Estimates for ideal, clean interfaces

Within estimated r²SCAN+rVV10, tetragonal Ca4Sb2O (001) covered by cubic PaN (100) (remark: this method failed a lab check: work of separation) is found to have a work of separation of 0.9 J/m². Within estimated r²SCAN+rVV10, InSe (0001) (P6_3/mmc) covered by rhombohedral B (01-12) is found to have a work of separation of 1.9 J/m². Within estimated r²SCAN+rVV10, cubic NbRh3 (111) covered by hexagonal ZrNi3 (0001) is found to have a work of separation of 5.4 J/m². Within estimated r²SCAN+rVV10, cubic SrPd2 (111) covered by cubic TiIr3 (110) is found to have a work of separation of 2.7 J/m². Within estimated r²SCAN+rVV10, cubic AlAs (110) covered by cubic PbTiO3 (100) is found to have a work of separation of 1.1 J/m². cubic ZrIr3 (100) covered by cubic V3Si (110) was studied in estimated r²SCAN+rVV10, where its work of separation equals 6.3 J/m². cubic CaO (100) covered by HfO2 (100) (Pca2_1) was studied in estimated r²SCAN+rVV10, where its work of separation equals 1.5 J/m². Cmcm HfSi2(010) on Pm-3m ScAl3(100) was studied in estimated r²SCAN+rVV10, where its work of separation equals 2.9 J/m². rhombohedral Ba3As2O8 (0001) covered by tetragonal Pt2Si (100) was studied in estimated r²SCAN+rVV10 (remark: this method failed a lab check: work of separation), where its work of separation equals 0.4 J/m². Within estimated r²SCAN+rVV10, C2/m NbTe2(20-1) on R-3m RbPrSe2(10-14) (remark: this method failed a lab check: work of separation) is found to have a work of separation of 0.4 J/m². tetragonal CuAlSe2 (101) covered by cubic NbRh3 (100) was studied in estimated r²SCAN+rVV10 (remark: this method failed a lab check: work of separation), where its work of separation equals 2.2 J/m². R-3m LaCuO2(11-20) on P63/mmc GaS(0001) was studied in estimated r²SCAN+rVV10, where its work of separation equals 0.3 J/m². Within estimated r²SCAN+rVV10, monoclinic Ba2TiO4 (001) covered by hexagonal Co (0001) (remark: this method failed a lab check: work of separation) is found to have a work of separation of 0.8 J/m². Pm-3m FeRh(100) on P4/mmm TaRu(101) was studied in estimated r²SCAN+rVV10, where its work of separation equals 4.1 J/m². Within estimated r²SCAN+rVV10, I-42m Cu2HgSiTe4(110) on F-43m ZnTe(110) is found to have a work of separation of 0.6 J/m². rhombohedral LaCuO3 (10-14) covered by hexagonal Nb3S4 (10-10) was studied in estimated r²SCAN+rVV10, where its work of separation equals 2.3 J/m². Within estimated r²SCAN+rVV10, rhombohedral CaSnO3 (10-14) covered by cubic NiAl (110) (remark: this method failed a lab check: work of separation) is found to have a work of separation of 1.9 J/m². Within estimated r²SCAN+rVV10, hexagonal Ru2B3 (10-12) covered by cubic Rh (100) is found to have a work of separation of 4.9 J/m². Within estimated r²SCAN+rVV10, tetragonal SnF4 (001) covered by cubic ZnSe (110) is found to have a work of separation of 0.2 J/m². trigonal HfS2 (0001) covered by tetragonal TiAl3 (001) was studied in estimated r²SCAN+rVV10 (remark: this method failed a lab check: work of separation), where its work of separation equals 1.2 J/m². Within estimated r²SCAN+rVV10, tetragonal CsN3 (110) covered by tetragonal PdHg (101) (remark: this method failed a lab check: work of separation) is found to have a work of separation of 0.2 J/m². cubic AlP (111)B covered by trigonal TiTe2 (0001) was studied in estimated r²SCAN+rVV10 (remark: this method failed a lab check: work of separation), where its work of separation equals 0.2 J/m². Within estimated r²SCAN+rVV10, Fm-3m La(111) on Pm-3m RuAl(110) is found to have a work of separation of 3.4 J/m². cubic CaS (100) covered by orthorhombic SrCaGe (001) was studied in estimated r²SCAN+rVV10, where its work of separation equals 0.6 J/m².